Estimates, from a fitted model

# ML-estimated α_L [10⁻⁶/K]; ML-estimated hardness [GPa]
Ca4.75Ba0.25P3O12.89H0.89F0.09Cl0.04 | 13.1 4.54
Nb2Co | 8.9 8.4
I4S | 36.8 0.57
Sb13O2 | 14.7 1.38
FeZnNiV | 13.1 4.52
SrIn2GeS6 | 11.1 3.55
KLi3Pb0.92Ba0.08O4 | 20.6 3.18
Rb3Hg2I7 | 37.7 0.412
KTiAgSSe2 | 22.2 1.41
K0.9Li0.1F (Fm-3m, cubic) | 33.8 0.392
MgZr2C | 7.6 4.61
Au0.2Pd0.8 | 12.3 1.07
SrH2S2 | 17.0 1.21
Ba4YAl3O10 | 9.6 6.7
Ho3InC | 8.2 5.4
LaCr0.8Mg0.2O3 | 8.8 11.8
Cu6SbAs3 | 17.8 3.22
Ge6Ru23 | 8.6 6.7
KTa0.73Nb0.27O3 | 7.4 7.2
Al2Si2O7 | 3.8 12.7
HfSi2N | 7.9 13.1
V2Pd | 10.1 3.94
KAsH4O5 | 25.8 1.25
TbN4 | 18.5 4.22